The following values are all machine-learning estimates of the named functional's results, rather than calculations or measurements. Some random noise has been added.

For a single Se3SiV defect in germanium (remark: all defects neutral), the ML-HSE06 total vacancy-dopant binding energy is 6.5 eV.
With the ML-HSE06 functional, the defect-pair binding energy (all species neutral, positive for attraction) for Si with one Pd atom in an interstitial position sitting right next to interstitial S works out to 0.7 eV.
Using ML-HSE06, we find that the pairwise binding energy for Ru substituting for Si adjacent to the Ca-on-Si substitution in SiGe (F-43m) (remark: all defects neutral) is 0.7 eV.
Result for the nearest-neighbour pair of substitutional Ga on the Ge site and B at a site normally held by Si in SiGe, ordered as zinc blende (the real alloy is random) (remark: all defects neutral), ML-HSE06 level, defect-defect binding energy: 0.2 eV.
ML-HSE06 predicts the neutral-state binding energy for a complex of Ni at an interstitial site and S at an interstitial site at nearest-neighbour separation in SiGe, ordered as zinc blende (the real alloy is random) to be 1.4 eV.
For substitutional Cd on the Si site and substitutional Sr on the Ge site side by side in SiGe (F-43m), the ML-HSE06 binding energy (cost of moving the two defects far apart, all species neutral) is about 1.8 eV.
System: the nearest-neighbour configuration of an interstitial Hf atom and substitutional Li on the Si site in SiGe, ordered as zinc blende (the real alloy is random); functional: ML-HSE06; neutral-state binding energy: about 2.4 eV.
Note on a pair of adjacent defects in Si (Fd-3m) comprising substitutional F and Mg on a host lattice site: association energy (energy released on pairing, with all species neutral) with ML-HSE06 is 2.94 eV.
Next is a single Nb interstitial trapped by a vacancy decorated with two Bi on adjacent substitutional sites in Ge (remark: all defects neutral), where ML-HSE06 puts the binding energy of the added interstitial at 2.1 eV.
Note on the nearest-neighbour configuration of a single Nb interstitial and one P atom in place of a host Si atom in SiGe, ordered as zinc blende (the real alloy is random) (remark: all defects neutral): pairwise binding energy with ML-HSE06 is 0.65 eV.
